Estimated by a model fitted to DFT

We ran ML-r²SCAN+rVV10 on AgCu₂PS₄(010) covered by KCl(110) and found that its work per unit area to separate the interface into two free surfaces is 0.31 J m⁻². When Ta₂C(011̄1) covered by NbB₂(112̄0) is calculated with ML-r²SCAN+rVV10, the work per unit area to separate the interface into two free surfaces is 4.14 J m⁻². We ran ML-r²SCAN+rVV10 on Na₃OCl(100) covered by HfH₂(112) (remark: this method failed a lab check: work of separation) and found that its work per unit area to separate the interface into two free surfaces is 1.98 J m⁻². When InNbO₄(111̄) covered by VNi₃(001) is calculated with ML-r²SCAN+rVV10 (remark: this method failed a lab check: work of separation), the work per unit area to separate the interface into two free surfaces is 2.63 J m⁻². We ran ML-r²SCAN+rVV10 on TmMg(100) covered by AuZn(110) and found that its work per unit area to separate the interface into two free surfaces is 3.08 J m⁻². When cubic PbTiO₃(110) covered by B₆O(011̄2) is calculated with ML-r²SCAN+rVV10, the work per unit area to separate the interface into two free surfaces is 2.74 J m⁻². When ZrCl₂(0001) covered by RbLuSe₂(0001) is calculated with ML-r²SCAN+rVV10, the work per unit area to separate the interface into two free surfaces is 0.17 J m⁻². When KI(100) covered by cubic C(100) is calculated with ML-r²SCAN+rVV10, the work per unit area to separate the interface into two free surfaces is 0.6 J m⁻². We ran ML-r²SCAN+rVV10 on ThSe₂(100) covered by Si(110) and found that its work per unit area to separate the interface into two free surfaces is 1.06 J m⁻². We ran ML-r²SCAN+rVV10 on VFeSb(110) covered by LaSeF(101̄4) and found that its work per unit area to separate the interface into two free surfaces is 1.74 J m⁻². When Co₂MnSi(110) covered by NiB(111) is calculated with ML-r²SCAN+rVV10, the work per unit area to separate the interface into two free surfaces is 3.83 J m⁻². When P63/mcm Hf5Ge3(10-10) on Pm-3m TmIn3(110) is calculated with ML-r²SCAN+rVV10, the work per unit area to separate the interface into two free surfaces is 2.79 J m⁻². When BaCl₂(100) covered by tetragonal MoO₂(001) is calculated with ML-r²SCAN+rVV10 (remark: this method failed a lab check: work of separation), the work per unit area to separate the interface into two free surfaces is 0.75 J m⁻². We ran ML-r²SCAN+rVV10 on LaS(100) covered by TaTe₄(100) and found that its work per unit area to separate the interface into two free surfaces is 1.17 J m⁻². We ran ML-r²SCAN+rVV10 on RuGe(100) covered by Co₂FeAl(111) (remark: this method failed a lab check: work of separation) and found that its work per unit area to separate the interface into two free surfaces is 3.75 J m⁻². When P-3m1 PtSe2(0001) on I4/mmm TaNi2(110) is calculated with ML-r²SCAN+rVV10, the work per unit area to separate the interface into two free surfaces is 1.89 J m⁻².